Predictions of a model fitted to DFT (not calculations).

crystal	symmetry	system	functional	remark	result
K2PtCl6 (potassium hexachloroplatinate)	Fm-3m, #225	-	ML-r2SCAN and r2SCAN+rVV10	-	static relative permittivity 5.8
RuO2 (110)–monolayer phosphorene interface	-	-	ML-r2SCAN+rVV10	-	unrelaxed work of separation W_sep 2.1 J m-2
amorphous magnesium-antimony-selenium-sulfur (26 at.% Mg, 4 at.% Sb, 20 at.% Se and 50 at.% S)	-	-	ML-r2SCAN+rVV10	a learned potential made the glass	tensile modulus 33 GPa
a-SiO2/a-HfO2 (oxide layer: 50% Ho + 50% Lu)	-	-	ML-r²SCAN	a learned potential made the glass; this method failed a lab check; the HfO2 is largely crystalline	shift in threshold voltage -0.29 V
film of L21 Co2MnGe (100) on monoclinic Mg3P2O8 (011)	-	-	ML-r2SCAN+rVV10 with HSE06 band edges	this method failed a lab check	φ_Bn 2.5 eV
amorphous S87Y9Sc4 oxynitride with 37% N	-	-	ML-r²SCAN	a learned potential made the glass	form. energy -1.6 eV/atom
YHf2Sn	Cmcm, #63	neutral tin-site vacancy (VSn), μ_Sn at the Sn-rich limit	ML-r²SCAN	-	defect formation energy 4.0 eV
InAs0.8125Sb0.1875/AlAs0.5Sb0.5 on In0.8125Al0.1875As(001)	-	-	ML-HSE06+SOC	this method failed a lab check	CBO (AlAs0.5Sb0.5 relative to InAs0.8125Sb0.1875) 1.0 eV
La2GeMoO8	I-4	-	ML-r²SCAN	-	m_e* 4 m_0
MgFeScO4	Imma, #74	(110)-oriented surface	ML-r2SCAN+U	-	E_surf 1.3 J m-2
Tl8PbO4	C2/m, #12	-	ML-HSE	-	predicted E_gap 0.1 eV
Sr2ScS4	P-1, #2	-	ML-r2SCAN+rVV10	-	incompressibility 52 GPa